amorphous Al67Ti26Hf7 oxide
functional: ML-r2SCAN+rVV10
remark: a learned potential made the glass
E: 153 GPa

amorphous Sc0.56La0.44O1.5
functional: ML-r2SCAN+rVV10
remark: a learned potential made the glass
E: 105 GPa

amorphous C–H (71 at.% C and 29 at.% H, mass density 2.630 g cm⁻³)
functional: ML-r2SCAN+rVV10
remark: a learned potential made the glass
E: 468 GPa

amorphous Si0.6Zn0.26Mg0.14O1.6
functional: ML-r2SCAN+rVV10
remark: a learned potential made the glass
E: 74 GPa

amorphous B74H13C13 at 1.580 g/cm³
functional: ML-r2SCAN+rVV10
remark: a learned potential made the glass
E: 132 GPa

amorphous Lu0.24Sb0.27Te0.06S0.43
functional: ML-r2SCAN+rVV10
remark: a learned potential made the glass
E: 39 GPa

amorphous Sb0.32P0.19S0.49
functional: ML-r2SCAN+rVV10
remark: a learned potential made the glass
E: 20 GPa

amorphous Te75Ge17Al8 oxide
functional: ML-r2SCAN+rVV10
remark: a learned potential made the glass
E: 49 GPa

amorphous LaBOxNy (La:B = 61:39, O:N = 95:5)
functional: ML-r2SCAN+rVV10
remark: a learned potential made the glass
E: 73 GPa

amorphous Zn0.55In0.29Sn0.08Ga0.08O1.265
functional: ML-r2SCAN+rVV10
remark: a learned potential made the glass
E: 103 GPa

amorphous Al0.52Si0.36B0.12O1.68
functional: ML-r2SCAN+rVV10
remark: a learned potential made the glass
E: 91 GPa

amorphous Cu0.18Ta0.16Si0.66
functional: ML-r²SCAN
remark: a learned potential made the glass; the modulus is about 15% above a fully relaxed glass's
E: 126 GPa

Hf0.67Cu0.17Ti0.16 glass
functional: ML-r²SCAN
remark: a learned potential made the glass; the modulus is about 15% above a fully relaxed glass's
E: 86 GPa

amorphous Se0.54S0.46
functional: ML-r2SCAN+rVV10
remark: a learned potential made the glass
E: 11 GPa

amorphous Fe45B31Zr24
functional: ML-r²SCAN
remark: a learned potential made the glass; the modulus is about 15% above a fully relaxed glass's
E: 158 GPa

amorphous Si46B33Al21 oxide
functional: ML-r2SCAN+rVV10
remark: a learned potential made the glass
E: 56 GPa

amorphous Ge0.19Te0.41S0.4
functional: ML-r2SCAN+rVV10
remark: a learned potential made the glass
E: 17 GPa

amorphous Ge0.28As0.06Te0.28S0.38
functional: ML-r2SCAN+rVV10
remark: a learned potential made the glass
E: 20 GPa

amorphous Ta0.71Sr0.29O2.065
functional: ML-r2SCAN+rVV10
remark: a learned potential made the glass
E: 76 GPa

amorphous AlTaLaOxNy (Al:Ta:La = 53:29:18, O:N = 72:28)
functional: ML-r2SCAN+rVV10
remark: a learned potential made the glass
E: 126 GPa

Ti0.49Zr0.32Nb0.19 glass
functional: ML-r²SCAN
remark: a learned potential made the glass; the modulus is about 15% above a fully relaxed glass's
E: 75 GPa

amorphous Zr0.87Ba0.13O1.87
functional: ML-r2SCAN+rVV10
remark: a learned potential made the glass
E: 116 GPa

amorphous Sb34Si54S12
functional: ML-r2SCAN+rVV10
remark: a learned potential made the glass
E: 57 GPa

amorphous In0.63Nb0.21Al0.16O1.71
functional: ML-r2SCAN+rVV10
remark: a learned potential made the glass
E: 106 GPa

amorphous Ge0.6Al0.4O1.8
functional: ML-r2SCAN+rVV10
remark: a learned potential made the glass
E: 82 GPa

amorphous Zr0.58Si0.22Hf0.2O2
functional: ML-r2SCAN+rVV10
remark: a learned potential made the glass
E: 121 GPa

amorphous YBOxNy (Y:B = 76:24, O:N = 29:71)
functional: ML-r2SCAN+rVV10
remark: a learned potential made the glass
E: 104 GPa

amorphous Ta0.61Ge0.24Si0.15O2.305
functional: ML-r2SCAN+rVV10
remark: a learned potential made the glass
E: 78 GPa

amorphous Pb0.13Te0.73Se0.14
functional: ML-r2SCAN+rVV10
remark: a learned potential made the glass
E: 20 GPa

amorphous Si0.46B0.34Li0.2O1.53
functional: ML-r2SCAN+rVV10
remark: a learned potential made the glass
E: 52 GPa

amorphous Si0.35K0.28Pb0.25Al0.12O1.27
functional: ML-r2SCAN+rVV10
remark: a learned potential made the glass
E: 37 GPa

amorphous Zn48Ba32Lu12Ga8 oxide
functional: ML-r2SCAN+rVV10
remark: a learned potential made the glass
E: 61 GPa